# Estimates from a network trained on simulations for known or invented materials (not calculations)

Task: estimate the ML-r2SCAN0 result for Mg6Ga4Ni3B6O24 (P-1).
Answer: electronic contribution to the dielectric constant 3.09

Q: What does ML-r2SCAN meta-GGA give for Sn₁₆Cd₈Be₇MgP₃₂ (P4̄, #81)?
A: The electronic contribution to the dielectric constant is 10.1.

Q: What does ML-r2SCAN meta-GGA give for NdYSc2O6 (Pmc21)?
A: The electronic contribution to the dielectric constant from r2SCAN is 4.43.

Q: What does ML-r2SCAN meta-GGA give for KLiS2O7 (P-1)?
A: The electronic contribution to the dielectric constant from r2SCAN is 2.24.